Approximate values: calculated results with some random noise added.

In approximate r²SCAN, the unrelaxed interfacial separation energy per unit area associated with crystalline V3Zr on amorphous HfSiO4 with 2 O/nm² between them (remark: a learned potential made the glass) is about 2.07 J/m².
System: crystalline TaZr on amorphous ZrO2 with 2 O/nm² between them (remark: a learned potential made the glass); functional: approximate r²SCAN; unrelaxed interfacial separation energy per unit area: 4.05 J/m².
Density functional theory with approximate r²SCAN puts the unrelaxed interfacial separation energy per unit area for the a-Al$_2$O$_3$/crystalline Mo$_3$HfN$_4$ interface, with 4.5 interfacial O atoms per nm² (remark: a learned potential made the glass) at about 4.13 J/m².
Modelling the a-HfO$_2$/crystalline Mo$_3$TaN$_4$ interface, with 2 interfacial O atoms per nm² (remark: a learned potential made the glass) with approximate r²SCAN, one finds that the unrelaxed interfacial separation energy per unit area is 3.72 J/m².
Modelling the a-Al$_2$O$_3$/crystalline WC interface (remark: a learned potential made the glass) with approximate r²SCAN, one finds that the unrelaxed interfacial separation energy per unit area is 1.12 J/m².
In the case of the a-ZrO$_2$/Zn$_3$Al interface (remark: a learned potential made the glass), the unrelaxed interfacial separation energy per unit area from approximate r²SCAN is about 1.25 J/m².
We consider the Al(111)/1L SnSe$_2$ junction (remark: the sheet didn't stay whole), for which the approximate r2SCAN+rVV10 unrelaxed separation energy per unit area is 4.49 J/m².
Q: What is the approximate r²SCAN unrelaxed interfacial separation energy per unit area for the a-Al$_2$O$_3$/Tl$_3$Ni interface (remark: a learned potential made the glass)? A: about 0.44 J/m².
